At the ML-r²SCAN level, GeV3P6O24 (R3, rhombohedral) shows an effective mass (holes) of 17.4 m_0.
According to ML-r²SCAN, Rh2TeS6 (P321, trigonal) has an effective mass (holes) of 1.04 m_0.
According to ML-r2SCAN+U+rVV10, W2Ti3K3Br3Cl12 (P63/m, hexagonal) has an effective mass (holes) of 9.1 m_0.
According to ML-r²SCAN, Li2RaMgP2O8 (P-3, trigonal) has an effective mass (holes) of 4.3 m_0.
According to ML-r2SCAN+rVV10, InGeSe3 (R-3, rhombohedral) has an effective mass (holes) of 0.94 m_0.
At the ML-r²SCAN level, SrK2H4 (I4/mmm, tetragonal) shows an effective mass (holes) of 2.05 m_0.
At the ML-r2SCAN+rVV10 level, Ca3MgBr8 (C222) shows an effective mass (holes) of 2.43 m_0.
According to ML-r²SCAN, TaSn2P7Pb2N16 (Pc) has an effective mass (holes) of 2.16 m_0.